crystal, symmetry, theory, remark, result
amorphous Se88Al12 oxide, -, ML-r2SCAN, a learned potential made the glass, estimated Eg (with band tails) 3.11 eV
Al2SnS4, I4, ML-HSE06+D3, -, estimated bandgap energy 2.81 eV